# A fitted model's guesses for possibly hypothetical materials

Within ML-r2SCAN meta-GGA, Al9Mg6La2 (P6/mmm) is found to have a free-carrier plasma frequency of 4.29 eV.

SrLa2Ga9Co6 (P1) was studied in ML-r2SCAN meta-GGA, where its free-carrier plasma frequency equals 1.68 eV.